These calculated values have been blurred a little, so none is exact.

Approximate DFT (r2SCAN) | the silicon–hafnium complex (Si_Ga–Hf_Ga) in beta-gallia (C2/m) | lowest energy found at a separation of 4.47 Å relative to the nearest-neighbor pair (charge state +2) | 0.2 eV
In the approximate DFT (r2SCAN) description of the vacancy–scandium complex (V_O–Sc_Ce) in ceria (cerium(IV) oxide), the lowest energy found at a separation of 4.51 Å relative to the nearest-neighbor pair (charge state +1) is 0.53 eV.
For a system consisting of the vacancy–selenium complex (V_S–Se_S) in 2H-molybdenum(IV) sulfide (P63/mmc), the approximate DFT (r2SCAN) lowest energy found at a separation of 4.44 Å relative to the nearest-neighbor pair (charge state 0) is about -0.09 eV.
The value we adopt for the approximate DFT (r2SCAN) lowest energy found at a separation of 3.8 Å relative to the nearest-neighbor pair (charge state -1) of the vacancy–boron complex (V_Be–B_Be) in wurtzite beryllia is about 0.5 eV.
In approximate DFT (r2SCAN), the lowest energy found at a separation of 4.46 Å relative to the nearest-neighbor pair (charge state 0) associated with the lanthanum–fluorine complex (La_Hf–F_O) in hafnium dioxide (HfO2) (Pca21) is about 0.2 eV.
For reference, the approximate DFT (r2SCAN) lowest energy found at a separation of 3.96 Å relative to the nearest-neighbor pair (charge state -2) for N on S's site next to Ta on W's site in 2H-WS2 (P63/mmc) is about -0.10 eV.
The approximate DFT (r2SCAN) lowest energy found at a separation of 4.98 Å relative to the nearest-neighbor pair (charge state -3) for the vacancy–fluorine complex (V_Hf–F_O) in baddeleyite-type hafnium dioxide is about 1.17 eV.
For the silicon–aluminum complex (Si_Hf–Al_Si) in hafnon (hafnium orthosilicate) (remark: Al_Si–Si_Hf can rearrange into a lower defect), the lowest energy found at a separation of 4.65 Å relative to the nearest-neighbor pair (charge state -1) at the approximate DFT (r2SCAN) level of theory is about 0.47 eV.
Going by approximate DFT (r2SCAN), the lowest energy found at a separation of 4.5 Å relative to the nearest-neighbor pair (charge state 0) for the phosphorus–phosphorus complex (P_N–P_N) in wurtzite gallium(III) nitride (P63mc) should be about 0.14 eV.
The value we adopt for the approximate DFT (r2SCAN) lowest energy found at a separation of 3.85 Å relative to the nearest-neighbor pair (charge state -1) of B on Si's site next to C on Si's site in diamond cubic Si (Fd-3m) is about -0.6 eV.
With exchange and correlation described by approximate DFT (r2SCAN), the lowest energy found at a separation of 3.3 Å relative to the nearest-neighbor pair (charge state +1) for the sulfur–germanium complex (S_O–Ge_Ga) in beta-gallia is -0.06 eV.
The approximate DFT (r2SCAN) result for the lowest energy found at a separation of 3.35 Å relative to the nearest-neighbor pair (charge state +2) of the fluorine–arsenic complex (F_O–As_Ge) in rutile germanium oxide is -0.3 eV.
For the titanium–carbon complex (Ti_Si–C_N) in β-trisilicon tetranitride, the lowest energy found at a separation of 3.58 Å relative to the nearest-neighbor pair (charge state -1) at the approximate DFT (r2SCAN) level of theory is about -0.1 eV.
Q: What is the approximate DFT (r2SCAN) lowest energy found at a separation of 5.13 Å relative to the nearest-neighbor pair (charge state +1) for the silicon–aluminum complex (Si_In–Al_In) in bixbyite indium sesquioxide? A: about 0.5 eV.
Note that the approximate DFT (r2SCAN) lowest energy found at a separation of 4.64 Å relative to the nearest-neighbor pair (charge state +3) for the vacancy–zirconium complex (V_O–Zr_La) in hexagonal lanthanum(III) oxide is about 1.0 eV.
With exchange and correlation described by approximate DFT (r2SCAN), the lowest energy found at a separation of 4.44 Å relative to the nearest-neighbor pair (charge state +1) for the selenium–chlorine complex (Se_S–Cl_S) in 2H-molybdenum(IV) sulfide is -0.2 eV.
The lowest energy found at a separation of 4.5 Å relative to the nearest-neighbor pair (charge state +2) for the vacancy–aluminum complex (V_O–Al_Y) in cubic yttrium(III) oxide, according to approximate DFT (r2SCAN), is 1.33 eV.
